At the ML-HSE06, on the structure from r2SCAN+rVV10 level, Al2VS4 (space group P42nm) shows a high-frequency dielectric constant (HSE06) of 5.24.
At the ML-r2SCAN+U level, BiMnGeO5 (space group C2/c) shows an ε_inf of 5.12.